Surrogate-model predictions

compound	case	method	remark	energy of the -2/-4 transition below the conduction band bottom [eV]
monoclinic HfO2	silver replacing a hafnium atom paired with nitrogen substituting for oxygen	ML-HSE06	shallow levels aren't counted	2.78